Machine-learning estimates, not calculations

* rock salt-type VC(001) covered by Ca(111): ML-estimated r2SCAN+rVV10 (remark: this method has passed no lab check, and failed one on pairs that react) work of separation 1.95 J/m²
* P4/mmm SrNb₄O₆(001) deposited on Im-3m Ir₃Ge₇(100): ML-estimated r2SCAN+rVV10 work of separation 1.55 J/m²
* P4₂/n Nb₃Si(100) deposited on I-42m Zr₃GeO₈(001): ML-estimated r2SCAN+rVV10 (remark: this method failed a lab check: work of separation) work of separation 2.6 J/m²
* Fddd TiSi₂(010) deposited on Pm-3m CsCl(100): ML-estimated r2SCAN+rVV10 (remark: this method failed a lab check: work of separation) work of separation 0.63 J/m²
* Fd-3m HfMo2(100) on P-3m1 TiTe2(0001): ML-estimated r2SCAN+rVV10 work of separation 2.06 J/m²
* C(001) (diamond type) covered by Zn(0001): ML-estimated r2SCAN+rVV10 (remark: this method failed its lab check) work of separation 1.61 J/m²
* P-3m1 Ta₂C(01-11) deposited on I4/mmm Y₂BiO₂(103): ML-estimated r2SCAN+rVV10 work of separation 1.97 J/m²
* I4₁/amd Mo₂N(100) deposited on Fm-3m ThP(100): ML-estimated r2SCAN+rVV10 work of separation 2.42 J/m²
* Pm-3m MgAu(111) on Pmn21 Ag3PSe4(010): ML-estimated r2SCAN+rVV10 (remark: this method failed a lab check: work of separation) work of separation 1.25 J/m²
* P2₁/m Ta₂Se₃(10-1) deposited on P4₂/nmc Nb₄O₅(100): ML-estimated r2SCAN+rVV10 work of separation 1.58 J/m²
* I4/mcm Zr₂Si(001) deposited on Pm-3m Ti₃AlC(100): ML-estimated r2SCAN+rVV10 work of separation 4.13 J/m²
* Pa-3 PdSb₂(111) deposited on Fd-3m YPt₂(111): ML-estimated r2SCAN+rVV10 work of separation 2.89 J/m²
* Pm-3m HfIr3(111) on Ccce AuSn4(010): ML-estimated r2SCAN+rVV10 work of separation 2.63 J/m²
* C2/m CuAl(11-2) on I4/mmm Mn2Au(103): ML-estimated r2SCAN+rVV10 work of separation 2.52 J/m²
* Pm-3m Ba₃SnO(110) deposited on Pm-3m KNiF₃(100): ML-estimated r2SCAN+rVV10 (remark: this method failed a lab check: work of separation) work of separation 0.75 J/m²
* Cmcm ZrSi₂(010) deposited on F-43m GaAs(100): ML-estimated r2SCAN+rVV10 (remark: this method failed a lab check: work of separation) work of separation 2.47 J/m²
* P213 PdGa(100) on Pnma Sr3SiO(010): ML-estimated r2SCAN+rVV10 (remark: this method failed a lab check: work of separation) work of separation 1.58 J/m²
* Cmcm CrB(010) on I4/m Ga2Te5(121): ML-estimated r2SCAN+rVV10 (remark: this method failed a lab check: work of separation) work of separation 2.76 J/m²
* Pm-3m NbIr₃(111) deposited on P4/mmm TiAl(110): ML-estimated r2SCAN+rVV10 work of separation 4.67 J/m²
* I4/mmm Ba2ZnN2(101) on R-3m Ba2NF(0001): ML-estimated r2SCAN+rVV10 work of separation 0.47 J/m²
* I4/mmm In(101) on Pn-3m Cu2O(111): ML-estimated r2SCAN+rVV10 (remark: this method failed a lab check: work of separation) work of separation 1.39 J/m²
* P63/mmc Cd(0001) on Fm-3m DyH2(110): ML-estimated r2SCAN+rVV10 work of separation 1.15 J/m²
* Cmcm CrB(010) deposited on P4₂/mnm TaO₂(110): ML-estimated r2SCAN+rVV10 work of separation 3.02 J/m²
* P6₃/mmc Co(0001) deposited on P-31m PbSb₂O₆(11-20): ML-estimated r2SCAN+rVV10 (remark: this method failed a lab check: work of separation) work of separation 2.31 J/m²